Surrogate-model predictions

P6/mmm MgB2(10-11) on R-3m RbHoO2(0001) by surrogate r2SCAN+rVV10 (remark: this method failed a lab check: work of separation) → work of separation 0.35 J/m²